Learned estimates of DFT results for real and hypothetical materials (not first-principles results).

Calculations on the (110) facet of Cr₉Be₃TeS₁₅ (space group Pm) with ML-r2SCAN yield a surface energy σ of 0.71 J m⁻². Calculations on the (001) facet of scotlandite (PbSO₃) with ML-r2SCAN+rVV10 yield a surface energy σ of 0.40 J m⁻². Calculations on the (201̄) facet of Cu₄Mg₃Y₂ (space group C2/m) with ML-r2SCAN yield a surface energy σ of 1.06 J m⁻². With ML-r2SCAN, we obtain for the (131) facet of RhYGe₂ (space group Cmcm) a surface energy σ of 1.12 J m⁻². Calculations on the (011̄1) facet of Nb₂RhBa₂KO₉ (space group P3̄m1) with ML-r2SCAN yield a surface energy σ of 1.24 J m⁻². With ML-RPBE, we obtain for the (010) facet of Pt₂Fe₅Te (space group Cm) a surface energy σ of 0.84 J m⁻². With ML-r2SCAN+rVV10, we obtain for the (103) surface of Mg6SnGe2 (space group Immm) a surface energy σ of 0.74 J m⁻². With ML-r2SCAN, we obtain for the (100) surface of GaP3O9 (space group P21/c) a surface energy σ of 0.75 J m⁻². Calculations on the (123̄1) facet of Sn₃Sc₇HfP₂ (space group P321) with ML-r2SCAN yield a surface energy σ of 1.31 J m⁻². With ML-r2SCAN, we obtain for the (100) facet of Ga₂Sr₂O₅ (space group P2₁/m) a surface energy σ of 0.82 J m⁻². With ML-r2SCAN, we obtain for the (105) surface of Li2Ba2O3 (space group I4/mmm) a surface energy σ of 0.57 J m⁻². With ML-r2SCAN+rVV10, we obtain for the (112) facet of RhV₈ (space group I4/mmm) a surface energy σ of 3.23 J m⁻².